Estimated by a model fitted to DFT

1. wurtzite GaN in P63mc, substitutional I on the N sublattice paired with Y substituting for Ga: surrogate HSE06 complex binding energy, I_N(+2) + Y_Ga(0) → I_N–Y_Ga(+2) 0.15 eV
2. beta-Ga2O3 in C2/m, Mo in place of one Ga atom next to a Zr atom occupying a Ga site: estimated HSE06 binding energy with the Fermi level at mid-gap -0.3 eV